* KSi3BiTe8 (P21/c): ML-r2SCAN and r2SCAN+rVV10 static permittivity 15.2
* Na2MgTe2 (Cmc21): ML-r2SCAN and r2SCAN+rVV10 static permittivity 9.3
* Mg$_{2}$VN$_{3}$ (No. 12): ML-r2SCANh static permittivity 86
* Sc2As2O7 (P-62m): ML-r2SCAN+U and HSE06 static permittivity 12.1
* SrB$_{4}$AsS$_{9}$ (No. 2): ML-r2SCAN meta-GGA static permittivity 9.3
* Na$_{3}$PdBr$_{2}$F$_{18}$ (No. 148): ML-r2SCAN and HSE06 static permittivity 4.96
* Y$_{3}$Hf$_{4}$NbO$_{16}$ (No. 140): ML-r2SCAN meta-GGA static permittivity 37.7
* BiRhO3 (P63cm): ML-r2SCAN meta-GGA static permittivity 25.4
* monoclinic Cu₂LaO₅Sc (P2₁/c, no. 14): ML-r2SCAN meta-GGA static permittivity 21.7
* C12H11ClFeO (P21): ML-r2SCAN and r2SCAN+rVV10 static permittivity 3.91
* Mn$_{3}$V$_{12}$Fe$_{8}$Ni$_{3}$O$_{48}$ (No. 2): ML-r2SCAN meta-GGA static permittivity 14.6
* SrScIO$_{6}$ (No. 163): ML-HSE06 hybrid DFT static permittivity 10.1
* K$_{2}$LiAlP$_{2}$ (No. 72): ML-r2SCAN and r2SCAN+rVV10 static permittivity 9.5
* BiOsO$_{4}$ (No. 52): ML-r2SCAN meta-GGA static permittivity 49.5
* Ga$_{3}$PSe$_{2}$ (No. 160): ML-r2SCAN meta-GGA static permittivity 9.4
* Y$_{2}$LaCoO$_{6}$ (No. 14): ML-r2SCAN+U and HSE06 static permittivity 20.2
* potassium trimolybdate (K$_{2}$Mo$_{3}$O$_{10}$) (No. 15): ML-r2SCANh static permittivity 7.9
* BiTiTaO6 (P212121): ML-HSE06 hybrid DFT static permittivity 62.1
* W$_{2}$MoAs$_{4}$Se$_{2}$ (No. 156): ML-r2SCAN and r2SCAN+rVV10 static permittivity 14.9
* SnO(SO4) (C2/c): ML-r2SCAN meta-GGA static permittivity 8.1
* Ba$_{2}$InNbS$_{6}$ (No. 1): ML-r2SCAN meta-GGA static permittivity 32.7
* Ba2LaAlO5 (Cmc21): ML-r2SCAN and r2SCAN+rVV10 static permittivity 18.6
* BaFeAsF (P4/nmm): ML-r2SCAN meta-GGA static permittivity 18.7
* CsGe$_{3}$NbO$_{9}$ (No. 188): ML-r2SCAN meta-GGA static permittivity 10.0
* BaAu2MoSeS3 (P1): ML-r2SCAN and r2SCAN+rVV10 static permittivity 14.2
* Sr8Hf4Ag8Se5S15 (C2/m): ML-r2SCAN and r2SCAN+rVV10 static permittivity 22.7
* Cs$_{3}$FeF$_{5}$ (No. 140): ML-r2SCAN+U+rVV10 and HSE06 static permittivity 8.5
* GaCr(BO3)2 (R-3): ML-r2SCAN+U and HSE06 static permittivity 8.9
* AgCoFe$_{2}$O$_{6}$(O$_{2}$) (No. 1): ML-PBEsol+U static permittivity 25.0
* ZnAlPTe (No. 160): ML-r2SCAN meta-GGA static permittivity 10.1
* Mg$_{3}$In$_{8}$Ga$_{2}$Cu$_{6}$Te$_{6}$O$_{15}$ (No. 44): ML-r2SCAN meta-GGA static permittivity 15.5
* KFe$_{3}$(MoO$_{4}$)$_{2}$(OH)$_{6}$ (No. 166): ML-r2SCAN+U and HSE06 static permittivity 9.7